{"formula": "LaPd3 on α-Ga2O3(0001)", "xc": "ML-r2SCAN with HSE06 band edges", "remark": "this method failed a lab check", "φBn [eV]": 0.56}
{"formula": "amorphous Ti88Ni12 oxynitride with 50% N", "xc": "ML-r²SCAN", "remark": "a learned potential made the glass", "static dielectric constant ε0": 34.6}
{"formula": "K3Nb6O16", "sg": "C2/m", "case": "(131) surface", "xc": "ML-r²SCAN", "work function [eV]": 3.15}
{"formula": "Ta₃AlC₂(0001) (P6₃/mmc)/Li₂O(111) (Fm3̄m)", "xc": "ML-r2SCAN+rVV10 with HSE06 band edges", "remark": "this method failed a lab check", "φBn [eV]": 4.14}
{"formula": "PtSbS4", "sg": "C2/m", "xc": "ML-r2SCAN+rVV10", "bulk modulus B0 [GPa]": 41.4}
{"formula": "Sc₂GaN₃", "sg": "Imm2, #44", "case": "calculated at 300 K", "xc": "ML-r²SCAN", "lattice thermal conductivity κ_pure of isotopically pure material [W/(m·K)]": 34}
{"formula": "film of CrB(010) (Cmcm) on HfO₂(110) (Pca2₁)", "xc": "ML-r2SCAN+rVV10", "remark": "this method failed a lab check", "separation work [J/m^2]": 2.42}
{"formula": "Li₂Ca₃ZnCdO₆(001) surface", "sg": "P1̄, #2", "case": "from the bulk band edges", "xc": "ML-HSE", "ionisation energy [eV]": 5.42}
{"formula": "Ba₂Ag₅GaIn₄", "sg": "Amm2, #38", "xc": "ML-r²SCAN", "modulus of elasticity in shear [GPa]": 22.7}
{"formula": "Pnma BaI2(100) on I4/mmm Sr3Ti2O7(001)", "xc": "ML-r2SCAN+rVV10", "remark": "this method failed a lab check", "separation work [J/m^2]": 0.21}
{"formula": "Ca₈ZnGa₂", "sg": "C2/m, #12", "xc": "ML-r²SCAN", "formation enthalpy [eV per atom]": -0.25}
{"formula": "amorphous SiO2/HfO2 with an oxide layer of 50% Be and 50% Yb", "xc": "ML-r²SCAN", "remark": "a learned potential made the glass; this method failed a lab check; the HfO2 is largely crystalline", "Vt shift [V]": -0.139}
{"formula": "Ag₃NbS₄", "sg": "P4̄3m, #215", "case": "Nb interstitial", "xc": "ML-HSE", "remark": "further charges may be stable", "(+1/0) defect level above the top of the valence band [eV]": 1.53}
{"formula": "gadolinium titanate pyrochlore", "case": "neutral O monovacancy, μ_O at the O-rich limit", "xc": "ML-r²SCAN", "ΔEf [eV]": 5.55}
{"formula": "ScIr deposited on β-Ga₂O₃(010)", "xc": "ML-r2SCAN with HSE06 band edges", "remark": "this method failed a lab check", "φBn [eV]": 0.05}
{"formula": "Y2Hf3Sc3N6", "sg": "P1", "xc": "ML-r²SCAN", "bulk modulus B0 [GPa]": 168}